Machine-learning estimates, not calculations

compound & space group & case & theory & result \\
\hline
CaF2 & Fm-3m & boron migration by the interstitial mechanism, fluorite-type, charge +1 & ML-r2SCAN & migration barrier 0.96 eV \\
wurtzite ZnO & - & single Mn interstitial adjacent to a single Ni interstitial & ML-estimated HSE06 & binding energy (positive if they attract) (Mn_i(+2) + Ni_i(+2) → Mn_i–Ni_i(+4)) -1.45 eV \\
monoclinic ZrO2 & - & C on Zr's site next to Na on Zr's site & ML-HSE06 & binding energy (positive if they attract) (between neutral defects) 2.27 eV \\
alpha-quartz SiO2 & P3221 & substitutional Lu on the Si sublattice beside Ga substituting for Si & surrogate HSE06 & stabilization energy of the pair in Ga_Si(-1) + Lu_Si(-1) → Ga_Si–Lu_Si(-2) -1.18 eV \\